Machine-learning estimates, not calculations

According to surrogate r²SCAN+rVV10, tetragonal TiAl(110) on top of rhombohedral Ca2PI(10-14) (remark: this method failed a lab check: work of separation) has a work of separation of 0.88 J/m^2. At the surrogate r²SCAN+rVV10 level, I4/mmm Ca4Sb2O(001) on Fm-3m CeO2(111) shows a work of separation of 0.93 J/m^2. At the surrogate r²SCAN+rVV10 level, MAX-phase Ti2AlN(0001) on top of rhombohedral RbTmO2(10-14) (remark: this method failed a lab check: work of separation) shows a work of separation of 1.82 J/m^2. According to surrogate r²SCAN+rVV10, Pm-3m Ba3SnO(110) on Fd-3m ZrMo2(100) has a work of separation of 1.68 J/m^2. According to surrogate r²SCAN+rVV10, half-Heusler LiZnN(110) on top of cubic CuI(110) has a work of separation of 0.89 J/m^2. At the surrogate r²SCAN+rVV10 level, Os(0001) bonded to andalusite-structured Al2SiO5(001) (remark: this method failed a lab check: a work of adhesion's change between two substrates) shows a work of separation of 1.23 J/m^2. According to surrogate r²SCAN+rVV10, monoclinic MgV2O6(10-1) on top of hexagonal MoTe2(0001) has a work of separation of 0.36 J/m^2. At the surrogate r²SCAN+rVV10 level, CsCl-type TbZn(111) on top of hexagonal Hf(0001) shows a work of separation of 2.9 J/m^2. At the surrogate r²SCAN+rVV10 level, P63/mmc Pt2B(0001) on Imm2 Cu2SnTe3(101) shows a work of separation of 1.85 J/m^2. At the surrogate r²SCAN+rVV10 level, D03 LaMg3(100) on top of bcc W(110) shows a work of separation of 2.62 J/m^2. At the surrogate r²SCAN+rVV10 level, P-421c Pd4S(110) on Cmc21 Gd3GaO6(110) (remark: this method failed a lab check: work of separation) shows a work of separation of 1.9 J/m^2. At the surrogate r²SCAN+rVV10 level, Fm-3m ScS(100) on Cmcm BaCu4S3(010) (remark: this method failed a lab check: work of separation) shows a work of separation of 0.45 J/m^2. At the surrogate r²SCAN+rVV10 level, AlB2-type YSi2(10-10) on top of rhombohedral KLaS2(10-14) (remark: this method failed a lab check: work of separation) shows a work of separation of 0.64 J/m^2. At the surrogate r²SCAN+rVV10 level, P6/mmm AlB2(0001) on P63/mmc MoTe2(0001) (remark: this method failed a lab check: work of separation) shows a work of separation of 0.44 J/m^2. At the surrogate r²SCAN+rVV10 level, I-4 ZnGa2Se4(100) on Fd-3m ZnAl2O4(100) shows a work of separation of 1.19 J/m^2. According to surrogate r²SCAN+rVV10, cubic MgAl2O4(100) on top of cubic Cu3NbSe4(100) has a work of separation of 0.86 J/m^2. According to surrogate r²SCAN+rVV10, cubic PdCu3(110) on top of fcc Th(100) has a work of separation of 3.78 J/m^2. According to surrogate r²SCAN+rVV10, hexagonal Hf5Al3N(10-10) on top of hexagonal PtSb(10-10) has a work of separation of 2.71 J/m^2. According to surrogate r²SCAN+rVV10, Os(0001) bonded to fluorite-structured NiSi2(110) (remark: this method has passed no lab check, and failed one on pairs that react) has a work of separation of 4.23 J/m^2. According to surrogate r²SCAN+rVV10, orthorhombic CaH2(001) on top of tetragonal Bi2O2Se(101) has a work of separation of 0.59 J/m^2. At the surrogate r²SCAN+rVV10 level, I4/mmm MoSi2(101) on I41md TaAs(101) shows a work of separation of 2.74 J/m^2. At the surrogate r²SCAN+rVV10 level, I4/mmm MoSi2(001) on P42/mnm MgH2(101) (remark: this method failed a lab check: work of separation) shows a work of separation of 1.38 J/m^2. At the surrogate r²SCAN+rVV10 level, Au(001) bonded to wurtzite-structured BeO(10−10) (remark: this method failed a lab check: a work of adhesion's change between two substrates) shows a work of separation of 0.62 J/m^2. According to surrogate r²SCAN+rVV10, Im-3m K(110) on P63mc InN(10-10) (remark: this method failed a lab check: work of separation) has a work of separation of 1.08 J/m^2. At the surrogate r²SCAN+rVV10 level, cubic LaSn3(100) on top of fcc Pt(111) shows a work of separation of 3.48 J/m^2. According to surrogate r²SCAN+rVV10, β′-TaRu(101) on top of cubic GaSb(100) (remark: this method failed a lab check: work of separation) has a work of separation of 2.43 J/m^2. At the surrogate r²SCAN+rVV10 level, cubic GaP(110) on top of tetragonal Dy2O2Te(103) shows a work of separation of 0.78 J/m^2. According to surrogate r²SCAN+rVV10, K(110) bonded to rock salt-structured NaF(110) (remark: this method failed a lab check: a work of adhesion's change between two substrates) has a work of separation of 0.44 J/m^2. According to surrogate r²SCAN+rVV10, tetragonal SrGa4(101) on top of chalcopyrite MgGeAs2(100) (remark: this method failed a lab check: work of separation) has a work of separation of 1.38 J/m^2. At the surrogate r²SCAN+rVV10 level, K(110) bonded to anti-anatase-structured Mo2N(001) (remark: this method has passed no lab check, and failed one on pairs that react) shows a work of separation of 0.82 J/m^2. At the surrogate r²SCAN+rVV10 level, cubic Li2Te(111) on top of rhombohedral CaGa2As2(10-14) shows a work of separation of 0.6 J/m^2. According to surrogate r²SCAN+rVV10, Pd(111) bonded to GeO2(100) (rutile type) (remark: this method failed a lab check: a work of adhesion's change between two substrates) has a work of separation of 0.73 J/m^2.